Learned estimates of DFT results for possibly hypothetical materials (not calculations).

[ML-r²SCAN] Al4Zn3CdO8 (001) surface (#60), from the bulk band edges: ionization potential (IP) = 5.0 eV
[ML-r²SCAN] amorphous SiO2–HfO2 dielectric stack incorporating a layer of Nb–Ga–O with cation fractions of 75% Nb and 25% Ga (remark: a learned potential made the glass; this method failed a lab check; the HfO2 is largely crystalline): threshold-voltage change (ΔVTH) = -0.09 V
[ML-r2SCAN+rVV10] melt-quenched amorphous Sn17.7Zn10.4Ga8.9In1.5O61.5 (remark: a learned potential made the glass): Young's modulus of elasticity = 120 GPa
[ML-r2SCAN+rVV10 with HSE06 band edges] CuAu (101) on top of MgTiO3 (10−14): Ec − EF at the interface = 1.4 eV
[ML-r²SCAN] FeThN2 (#123): compression modulus = 199 GPa
[ML-r2SCAN+rVV10] BiNbO4 (#141): E_f = -2.2 eV atom⁻¹
[ML-r²SCAN] Ca3Mg2Cu4 (Pm): rigidity modulus = 19 GPa
[ML-r²SCAN] largely disordered CaOs/a-Al2O3, interfacial oxygen 7 nm⁻² (remark: a learned potential made the glass): rigid work of separation = 2.6 J/m2
[ML-r2SCAN+rVV10] I4/mmm In(101) on Pnnm CuSe2(101) (remark: this method failed a lab check): work of separation (WoS) = 1.0 J/m2
[ML-r²SCAN] KSc5S8 (#12) (remark: without LO-TO splitting): top zone-centre optical mode = 381 1/cm
[ML-r²SCAN] SbSi31O64 (#5), at T = 300 K: lattice thermal conductivity without isotope scattering = 2.2 W m⁻¹ K⁻¹
[ML-HSE06] ScHf4TaO12 (#18): estimated energy band gap = 5.5 eV
[an ML model of the study of adsorption in HSE06 (starting from r2SCAN+rVV10's structures)] RbSc3Te5 (311) surface (#12): HSE06 ΔE_ads(H) = 0.6 eV
[ML-r2SCAN+rVV10 with HSE06 band edges] CuInSe2 (101) [I-42d]/Ga2O3 (0001) [R-3c]: VBO (CuInSe2 relative to Ga2O3) = 2.5 eV
[ML-r²SCAN] AlZnGa3Ag15 (#3): Drude plasma frequency = 6.3 eV
[an ML model of a dielectric-dependent hybrid + spin-orbit coupling] β-Al0.75Ga1.25O3/β-AlIn0.5Ga0.5O3 heterojunction, (010) orientation, at the in-plane lattice constant of β-Al0.25In0.25Ga1.5O3 (remark: this method failed a lab check): VBO (β-Al0.75Ga1.25O3 relative to β-AlIn0.5Ga0.5O3) = 0.1 eV
[ML-r²SCAN] BaPt3AuB (#191): E_f = -0.7 eV atom⁻¹
[ML-r2SCAN+rVV10] melt-quenched amorphous Si31.9Zr2.8O57.5N7.8 (remark: a learned potential made the glass): Young's modulus of elasticity = 84 GPa
[an ML model of a dielectric-dependent hybrid + spin-orbit coupling] KTa0.5Nb0.5O3/SrZr0.75Ti0.25O3 on Sr0.5Ca0.5Hf0.25Sn0.75O3(001) (remark: this method failed a lab check): CBO (SrZr0.75Ti0.25O3 relative to KTa0.5Nb0.5O3) = 1.2 eV
[ML-r²SCAN] Tl2Hf2O5 (#2): mh* = 1.3 m₀
[ML-r²SCAN] Zn5Cr2Te5 (-111) surface (#2): surface energy per unit area = 0.3 J/m2
[ML-DD-RSH-CAM] YMg16Si7O31F (#160), As-for-Si substitution (As_Si) (remark: further charges may be stable): (+/0) thermodynamic transition level above the valence band edge = 5.8 eV
[ML-r²SCAN] melt-quenched amorphous B24Ge9.4Zn5.9O60.7 (remark: a learned potential made the glass): total dielectric constant (electronic + ionic) = 5.3
[ML-r2SCAN+rVV10] Cu3Sn (100) [Pmmn] on top of ZnS (110) [F-43m] (remark: this method failed a lab check): work of separation (WoS) = 0.7 J/m2
[ML-r2SCAN on a learned potential's paths] BaSr3Nb4Mo2O20 (#61), Ba vacancy (V_Ba) diffusion, ion charge: 2, path: the easiest: migration energy barrier = 2.1 eV
[ML-r²SCAN] V7Ta2Cu2 (100) surface (#12): surface energy per unit area = 2.5 J/m2
[ML-r²SCAN] In9As8N (#119): E_f = -0.3 eV atom⁻¹
[an ML model of a dielectric-dependent hybrid + spin-orbit coupling] PbHf0.75Sn0.25O3/Ba0.5Pb0.5SnO3 heterojunction, (001) orientation, at the in-plane lattice constant of LaScO3 (remark: this method failed a lab check): CBO (Ba0.5Pb0.5SnO3 relative to PbHf0.75Sn0.25O3) = -1.0 eV
[ML-r²SCAN] Li2ZrN2 (P-3m1), (0001) surface: surface energy per unit area = 0.5 J/m2
[ML-r2SCAN+rVV10] Sr5SiSb2 (#62): rigidity modulus = 22 GPa
[ML-r2SCAN+rVV10] LaPrDy2In4O12 (#2): compression modulus = 165 GPa
[ML-r²SCAN] BaIr2Be2 (#2): compression modulus = 85 GPa